NbNi₄Rh₃Se₁₃ in P3m1 was studied in ML-HSE06, where its estimated band gap equals 0.00 eV.

Within ML-HSE06, C₅H₂Cl₂N₄ in P-1 is found to have an estimated band gap of 3.98 eV.

RbC₃O₃N₇ in Pca2₁ was studied in ML-HSE06, where its estimated band gap equals 3.40 eV.

Ca₃Zr₃PbS₁₁ in Pnma was studied in ML-G0W0 with spin-orbit coupling, where its estimated band gap equals 1.43 eV.

Within ML-HSE06+D3, BiRhTe in P2₁3 is found to have an estimated band gap of 0.43 eV.

Within ML-HSE06, CsCu₃O₂ in P31m is found to have an estimated band gap of 2.84 eV.

Al₂PI₂Cl in I-42d was studied in ML-HSE06, where its estimated band gap equals 3.35 eV.

MgGe₂Bi₂ in I4mm was studied in ML-HSE06, where its estimated band gap equals 0.00 eV.

Mg₄Ge₂O₇(OH)₂ in P3₁21 was studied in ML-HSE06, where its estimated band gap equals 5.45 eV.

Within ML-HSE06, FeTe2Cl2 in C2/m is found to have an estimated band gap of 0.77 eV.

CsRbGd₂S₄ in P-6m2 was studied in ML-HSE06, where its estimated band gap equals 3.18 eV.

Within ML-HSE06, C12H14Br2CuN2 in P21/c is found to have an estimated band gap of 3.11 eV.

CsSbO₄ in I4₁/a was studied in ML-HSE06, where its estimated band gap equals 4.19 eV.

Within ML-HSE06, CdZn₂I₅ in C2/m is found to have an estimated band gap of 3.13 eV.

Within ML-HSE06, PuBS₂ in R-3c is found to have an estimated band gap of 1.30 eV.

Within ML-HSE06, C₄H₁₀Sb in P-1 is found to have an estimated band gap of 2.10 eV.

KBAlSi₄P₂ in P3m1 was studied in ML-HSE06, where its estimated band gap equals 0.60 eV.

Fr₂NaRh₃F₁₂ in R-3m was studied in ML-HSE06, where its estimated band gap equals 3.27 eV.

Within ML-HSE06, Ni₄Ru₃V₉B₁₈O₁₈Cl₃₂ in Cm is found to have an estimated band gap of 1.63 eV.

PbAsO₂Cl in P2₁2₁2₁ was studied in ML-HSE06, where its estimated band gap equals 4.47 eV.

Within ML-HSE06, MgSn₄(PO₄)₆ in R-3 is found to have an estimated band gap of 5.63 eV.

AlFe₃Te₃As₃ in P2₁/c was studied in ML-HSE06, where its estimated band gap equals 1.05 eV.

CsBi₂Br₇ in P3 was studied in ML-HSE06, where its estimated band gap equals 3.34 eV.

Within ML-HSE06, Zn5Te3 in Cm is found to have an estimated band gap of 0.56 eV.

LiGeSeS in P1 was studied in ML-HSE06, where its estimated band gap equals 2.37 eV.

AgGaTeS in Cc was studied in ML-GW (G0W0 from r²SCAN), where its estimated band gap equals 1.71 eV.

ClS₂IO₈ in P6₃mc was studied in ML-HSE06, where its estimated band gap equals 3.53 eV.

Mg₃Mn₄Zn₈SnS₁₆ in P-4m2 was studied in ML-HSEsol, where its estimated band gap equals 1.39 eV.

Within ML-HSE06, Te(VO₄)Cl in Cmcm is found to have an estimated band gap of 2.98 eV.

Within ML-HSE06, Nb2W2O11 in C2/c is found to have an estimated band gap of 3.47 eV.

Within ML-HSEsol, Hg₁₁Cd₆SnSe₆Te₁₂ in P1 is found to have an estimated band gap of 0.31 eV.

Within ML-HSE06, AgGa₅Se₅S₃ in P-43m is found to have an estimated band gap of 1.58 eV.